Estimated by a model fitted to DFT

| formula | method | remark | result |
|---|---|---|---|
| CoAl(100)/CdCl₂(0001) | ML-estimated r2SCAN+rVV10 | this method failed a lab check: work of separation | separation work 1.31 J/m2 |
| I4/mcm Ba3SiO5(001) on Fd-3m Lu2Ti2O7(100) | ML-estimated r2SCAN+rVV10 | - | separation work 1.39 J/m2 |
| P43212 Cu2S(100) on Cmce BaB2Se6(001) | ML-estimated r2SCAN+rVV10 | - | separation work 0.28 J/m2 |
| TiN(001) on Ni2Si(100) (Co2Si structure) | ML-estimated r2SCAN+rVV10 | this method has passed no lab check, and failed one on pairs that react | ideal work of separation (W_sep) 2.08 J/m2 |
| Nb₃Sn(110)/CaCl₂(110) | ML-estimated r2SCAN+rVV10 | this method failed a lab check: work of separation | separation work 0.85 J/m2 |
| Mo(110) on Ti-ended Ti3SiC2(0001) (312 MAX structure) | ML-estimated r2SCAN+rVV10 | this method has passed no lab check, and failed one on pairs that react | ideal work of separation (W_sep) 4.9 J/m2 |
| P42/nmc HfO2(100) on I-42d SiO2(110) | ML-estimated r2SCAN+rVV10 | - | separation work 2.67 J/m2 |
| In(001)/RuSe₂(100) | ML-estimated r2SCAN+rVV10 | this method failed a lab check: work of separation | separation work 1.26 J/m2 |
| rhombohedral MoS₂(0001)/Si(110) | ML-estimated r2SCAN+rVV10 | - | separation work 0.4 J/m2 |
| I4/mmm Pa(110) on Fdd2 Sr3P4(110) | ML-estimated r2SCAN+rVV10 | this method failed a lab check: work of separation | separation work 2.09 J/m2 |
| Pb(100)/MoP(101̄0) | ML-estimated r2SCAN+rVV10 | - | separation work 1.33 J/m2 |
| TiW(110) [bcc (110)]/Ba₂PCl(101̄4) | ML-estimated r2SCAN+rVV10 | this method failed a lab check: work of separation | separation work 1.66 J/m2 |
| CoSn(202̄1)/Cu₃Au(110) | ML-estimated r2SCAN+rVV10 | - | separation work 2.36 J/m2 |
| NbP(101)/PdGa(111) | ML-estimated r2SCAN+rVV10 | - | separation work 3.05 J/m2 |
| I4/mmm TiAl3(001) on C2/m Pt3Si(10-1) | ML-estimated r2SCAN+rVV10 | - | separation work 4 J/m2 |
| Fd-3m TiW(111) [bcc (111)] on Cmcm TlI(010) | ML-estimated r2SCAN+rVV10 | this method failed a lab check: work of separation | separation work 1.23 J/m2 |